Approximate values from a learned model (not calculations).

## Au (001) on a Li2O (110) substrate
ML-r2SCAN+rVV10 with HSE06 band edges results
electron injection barrier: 4.2 eV

## Fe (110) on a WO3 (−101) substrate
ML-r2SCAN+rVV10 with HSE06 band edges results
electron injection barrier: -0.1 eV

## Sn (100) on a CaF2 (110) substrate
ML-r2SCAN+rVV10 with HSE06 band edges results
electron injection barrier: 4.4 eV

## Pd(111) on HfSiO4(100) (zircon structure)
ML-r2SCAN+rVV10 with HSE06 band edges results
electron injection barrier: 3.3 eV